compound & theory & remark & electron barrier from the first layer into the second [eV] \\
\hline
SrHfO$_{3}$/BaTiO$_{3}$ heterojunction, strained to Ca$_{0.5}$Pb$_{0.5}$Zr$_{0.5}$Sn$_{0.5}$O$_{3}$ (001) & an ML model of a dielectric-dependent hybrid+SOC & this method failed a lab check & -2.43 \\
PbSn$_{0.5}$Ti$_{0.5}$O$_{3}$/BiInO$_{3}$ heterojunction, strained to LaAl$_{0.5}$Y$_{0.5}$O$_{3}$ (001) & an ML model of a dielectric-dependent hybrid+SOC & this method failed a lab check & 0.50 \\
SrZrO$_{3}$/Ca$_{0.5}$Pb$_{0.5}$Hf$_{0.75}$Ti$_{0.25}$O$_{3}$ heterojunction, strained to LaScO$_{3}$ (001) & an ML model of a dielectric-dependent hybrid+SOC & this method failed a lab check & -0.95 \\
BiInO$_{3}$/PbZrO$_{3}$ heterojunction, strained to NdScO$_{3}$ (001) & an ML model of a dielectric-dependent hybrid+SOC & this method failed a lab check & -0.06 \\
β-Al$_{1.25}$In$_{0.5}$Ga$_{0.25}$O$_{3}$/β-Al$_{0.5}$In$_{0.25}$Ga$_{1.25}$O$_{3}$ heterojunction, strained to β-Al$_{0.5}$Ga$_{1.5}$O$_{3}$ ($\bar{2}$01) & an ML model of a dielectric-dependent hybrid+SOC & this method failed a lab check & -0.32 \\
SrHfO$_{3}$/K$_{0.5}$Na$_{0.5}$SbO$_{3}$ heterojunction, strained to KTaO$_{3}$ (001) & an ML model of a dielectric-dependent hybrid+SOC & this method failed a lab check & -4.04 \\
β-(Al$_{0.625}$Ga$_{0.375}$)$_{2}$O$_{3}$/β-(Al$_{0.75}$Ga$_{0.25}$)$_{2}$O$_{3}$ heterojunction, strained to β-In$_{0.25}$Ga$_{1.75}$O$_{3}$ (010) & an ML model of a dielectric-dependent hybrid+SOC & this method failed a lab check & 0.17 \\
Sr0.5Ca0.5SnO3/Ca0.5Pb0.5Hf0.75Ti0.25O3 on BiSc0.5In0.5O3(001) & an ML model of a dielectric-dependent hybrid+SOC & this method failed a lab check & 0.66 \\
β-Sc$_{2}$O$_{3}$/β-(Al$_{0.75}$Ga$_{0.25}$)$_{2}$O$_{3}$ heterojunction, strained to β-In$_{0.25}$Ga$_{1.75}$O$_{3}$ (001) & an ML model of a dielectric-dependent hybrid+SOC & this method failed a lab check & -0.07 \\
Sr0.5Ca0.5Hf0.25Sn0.75O3/Sr0.5Pb0.5SnO3 on Sr0.5Pb0.5Hf0.25Ti0.75O3(001) & an ML model of a dielectric-dependent hybrid+SOC & this method failed a lab check & -1.04 \\
KTa0.5Nb0.5O3/Sr0.5Pb0.5TiO3 on KTa0.5Sb0.5O3(001) & an ML model of a dielectric-dependent hybrid+SOC & this method failed a lab check & 0.28 \\
LaGaO3/Ba0.5Pb0.5SnO3 on Ba0.5Pb0.5SnO3(001) & an ML model of a dielectric-dependent hybrid+SOC & this method failed a lab check & -2.21 \\